Surrogate-model predictions

4H-SiC [P63mc], Al atom occupying a Si site paired with O substituting for Si by surrogate HSE06 -> binding energy (positive if they attract) (Fermi level at the valence band's top) 1.06 eV
rhombohedral LaAlO3, B on Al's site next to B on La's site by estimated HSE06 -> association energy for B_Al(+1) + B_La(+1) → B_Al–B_La(+2) 0.81 eV
zinc-blende InP, substitutional P on the In site adjacent to the Zr_In substitutional defect by surrogate HSE06 -> fixed-charge binding energy for P_In(+2) + Zr_In(+1) → P_In–Zr_In(+3) -0.53 eV
α-quartz SiO2, diffusing Ga interstitials, q = +3 by surrogate HSE06 -> migration barrier 0.18 eV
β-Si3N4, Fe on the Si sublattice directly beside the Mg-on-Si substitution by ML-HSE06 (remark: shallow levels aren't counted) -> energy of the +1/0 transition below the conduction band bottom 5.58 eV
hafnon (HfSiO4), nearest-neighbour configuration of a single Ti atom replacing Si and C at a site normally held by O by surrogate HSE06 (remark: shallow levels aren't counted) -> 0/-1 ionization level above the VBM 3.58 eV
monoclinic HfO2 [P21/c], nearest-neighbour pair of the Ca_Hf substitutional defect and interstitial N by ML-predicted HSE06 -> binding energy with pair and constituents neutral 3.77 eV
cubic BAs [F-43m], nearest-neighbor pair of substitutional sodium on the boron sublattice and a carbon atom occupying an arsenic site by estimated HSE06 (remark: shallow levels aren't counted) -> CBM-referenced depth of ε(0/-1) 1.53 eV